Machine-learning estimates, not calculations

Within ML-predicted r2SCAN+rVV10, P42/nmc Nb4O5(100) on Pm-3m TiIr3(110) is found to have a work of separation of 4.6 J/m².
an orthorhombic BaAg₂ (011)/cubic ScNiBi (110) stack was studied in ML-predicted r2SCAN+rVV10 (remark: this method failed a lab check: work of separation), where its work of separation equals 1.4 J/m².
a fcc Ag (110)/tetragonal Fe₂B (101) stack was studied in ML-predicted r2SCAN+rVV10, where its work of separation equals 2.3 J/m².
P-4m2 Si3Ge(110) [diamond structure (100)] on Fm-3m YN(100) was studied in ML-predicted r2SCAN+rVV10, where its work of separation equals 1.9 J/m².
I4/mcm Mo5Ge3(110) on R-3m PtCoO2(0001) was studied in ML-predicted r2SCAN+rVV10, where its work of separation equals 5.9 J/m².
Within ML-predicted r2SCAN+rVV10, a C15 YNi₂ (110)/cubic Cu₃Au (110) stack is found to have a work of separation of 3.8 J/m².
Fm-3m Co2MnGa(110) on Pm-3m HoRh(110) was studied in ML-predicted r2SCAN+rVV10, where its work of separation equals 3.4 J/m².
Within ML-predicted r2SCAN+rVV10, a cubic HfRu (110)/cubic ScPt (110) stack is found to have a work of separation of 4.2 J/m².